Machine-learning estimates, not calculations

{"compound": "Si", "system": "Ti_Si bound to a nearest-neighbour Si vacancy carrying total charge +2, diamond-cubic", "method": "ML-HSE06", "energy barrier for diffusion (excluding formation) [eV]": 1.87}
{"compound": "hcp Co", "system": "interstitial N atom", "method": "ML-predicted r2SCAN", "long-range migration barrier [eV]": 1.12}
{"compound": "4H-SiC", "system": "-2 state of substitutional Fe on the C sublattice diffusing with a C vacancy", "method": "ML-estimated HSE06", "migration barrier [eV]": 4.13}
{"compound": "zinc-blende GaAs", "system": "O interstitial in charge state 0", "method": "ML-estimated r2SCAN", "migration energy [eV]": 1.92}
{"compound": "zircon, ZrSiO4", "system": "O-site C with an adjacent O vacancy, q = -2", "method": "estimated HSE06", "migration barrier [eV]": 3.98}
{"compound": "quartz-type GeO2", "system": "B atom at an interstitial site in the +3 charge state", "method": "surrogate r2SCAN", "diffusion barrier [eV]": 0.75}
{"compound": "Ge", "space_group": "Fd-3m", "system": "interstitial Si carrying total charge 0, diamond-cubic", "method": "estimated HSE06", "migration barrier [eV]": 0.68}
{"compound": "aluminum arsenide", "space_group": "F-43m, no. 216", "system": "interstitial vanadium diffusion, zinc-blende, singly positive", "method": "surrogate HSE", "migration barrier [eV]": 1.22}